Estimates for ideal, clean interfaces

orthorhombic InGaN2(100) [wurtzite (11-20)] covered by CsCl-type TbMg(110) by ML-predicted r²SCAN+rVV10 (remark: this method failed a lab check: work of separation) -> work of separation 2.63 J/m²
LaScO3(100)/Li(110) interface by ML-predicted r²SCAN+rVV10 (remark: this method failed a lab check: a work of adhesion's change between two substrates) -> work of separation 1.19 J/m²
cubic Co3O4(111) covered by tetragonal NbPd3(112) by ML-predicted r²SCAN+rVV10 (remark: this method failed a lab check: work of separation) -> work of separation 3.12 J/m²
tetragonal Pd4Se(100) covered by GdFeO3-type SrRuO3(100) by ML-predicted r²SCAN+rVV10 -> work of separation 2.13 J/m²
tetragonal Zr2Si(101) covered by fcc Cu(110) by ML-predicted r²SCAN+rVV10 -> work of separation 3.29 J/m²
P-6m2 ZrTe(11-20) on I41md TaP(103) by ML-predicted r²SCAN+rVV10 -> work of separation 1.89 J/m²
cubic LaPb3(100) covered by orthorhombic Ta5B6(010) by ML-predicted r²SCAN+rVV10 -> work of separation 2.78 J/m²
P63/mmc V2AlC(0001) on Pm-3m Ti3AlN(110) by ML-predicted r²SCAN+rVV10 -> work of separation 4.31 J/m²